All values below are estimates from a machine-learned model of what the named method would give, not calculations or measurements. Some random noise has been added.

ML-hybrid DFT (HSE06) binding energy (positive if they attract) (between neutral defects) for H on Si's site next to interstitial Li in diamond cubic Si (Fd-3m): about 1.5 eV.
For reference, the ML-hybrid DFT (HSE06) pairing energy for neutral defects (energy cost of separating the pair) for substitutional zinc complexed with lithium in an interstitial position in elemental silicon (Si) is 1.90 eV.
Within ML-hybrid DFT (HSE06), the complex binding energy (positive means attraction) for neutral defects for C on Ge's site next to Pd on Si's site in zinc-blende SiGe (F-43m, an ordered alloy) comes to 0.51 eV.
Estimated binding energy (positive if they attract) (between neutral defects) for a silver–vacancy defect pair (Ag_{Ge}–V_{Ge}) in α-germanium (ML-hybrid DFT (HSE06)): 1.5 eV.
For the pair binding energy (energy cost of separating the pair) for neutral defects of a vacancy of Ge next to Pd on Ge's site in diamond-cubic Ge (Fd-3m), ML-hybrid DFT (HSE06) yields 1.65 eV.
The ML-hybrid DFT (HSE06) value of the pair binding energy for neutral pair from neutral constituents (energy cost of separating the pair) for interstitial Al next to interstitial Li in zinc-blende SiGe (F-43m, an ordered alloy) is about 0.6 eV.
System: C on Si's site next to N on Si's site in diamond cubic Si (Fd-3m); functional: ML-hybrid DFT (HSE06); pair binding energy (energy released on pairing) for neutral pair from neutral constituents: 1.16 eV.
The entry for the complex formed by Ge-site Zn and Al in an interstitial position (Zn_Ge–Al_i) in zinc-blende Si0.5Ge0.5 (No. 216, atomically ordered alloy) records the ML-hybrid DFT (HSE06) binding energy E_b for neutral defects (> 0 is attractive) as 1.90 eV.
Based on ML-hybrid DFT (HSE06), the binding energy (positive if they attract) (between neutral defects) for the Al_Si–N_Si center in diamond cubic elemental silicon is estimated at about 2.2 eV.
Method: ML-hybrid DFT (HSE06); property: binding energy (positive if they attract) (between neutral defects); structure: a complex of substitutional cobalt and substitutional manganese in diamond-cubic Ge; value: 0.74 eV.
If ML-hybrid DFT (HSE06) is used for an extra Au atom between lattice sites attached to a vacancy whose nearest neighbours include two Bi in α-Ge, the resulting attachment energy (one extra neutral interstitial joining a neutral cluster, positive if bound) is 3.2 eV.
Here the trap binding energy (last interstitial only, all species neutral, positive if trapped) for Co at an interstitial site bound to the Bi3V cluster in diamond cubic Si (Fd-3m) is given by ML-hybrid DFT (HSE06) as 1.1 eV.
The table lists the ML-hybrid DFT (HSE06) E_bind (energy released on pairing) for neutral defects for Cd on Si's site next to interstitial S in diamond cubic Si (Fd-3m) as 1.39 eV.
